Approximate values from a learned model for real and hypothetical materials (not first-principles results).

cubic K$_3$PS$_3$ (space group P2$_1$3) by ML-r²SCAN+rVV10 => predicted change in band gap per unit volumetric strain -0.4 eV
monoclinic Fe$_3$GeTe$_4$ (space group Cm) by ML-r²SCAN+rVV10 => predicted change in band gap per unit volumetric strain 1.4 eV